Machine-learning estimates (not calculations):

crystal  space group  case  functional  remark  formation energy (charge 0, Fermi level at VBM) [eV]
ZrCdSbP  I-42d  interstitial P, in the growth that favours it most  ML-r2SCAN with HSE06 band edges  further charges may be stable  2.35
HgCd₂S₃  Cc, #9  Hᵢ, optimal growth conditions for forming the defect  ML-r2SCAN+rVV10 with HSE06 band edges  further charges may be stable  1.64
WS2  R3m  S on W's site, in the growth that favours it most  ML-r2SCAN+rVV10 with HSE06 band edges  further charges may be stable  3.42
Be3SeS2  Cc  interstitial S, in the growth that favours it most  ML-r2SCAN with HSE06 band edges  further charges may be stable  3.83
RbPt2S3  R-3m  interstitial H, in the growth that favours it most  ML-r2SCAN with HSE06 band edges  further charges may be stable  1.65
AlSe  P6̄m2, #187  V_Se, optimal growth conditions for forming the defect  ML-r2SCAN+rVV10 with HSE06 band edges  further charges may be stable  1.91
α-SrAl₂O₄  -  Cl_O, optimal growth conditions for forming the defect  ML-r2SCAN with HSE06 band edges  further charges may be stable  3.59
SiSeS  C2/m  Al on Si's site, in the growth that favours it most  ML-r2SCAN+rVV10 with HSE06 band edges  further charges may be stable  1.02
Nb₂Se₉  P1̄, #2  N_Se, optimal growth conditions for forming the defect  ML-r2SCAN+rVV10 with HSE06 band edges  further charges may be stable  2.81
CaZrSO₆  P312, #149  N_O, optimal growth conditions for forming the defect  ML-r2SCAN with HSE06 band edges  further charges may be stable  3.84
Mg2GaPN4  Pmn21  N on Ga's site, in the growth that favours it most  ML-r2SCAN with HSE06 band edges  further charges may be stable  7.80
PdP2  C2/c  C on P's site, in the growth that favours it most  ML-r2SCAN with HSE06 band edges  further charges may be stable  2.98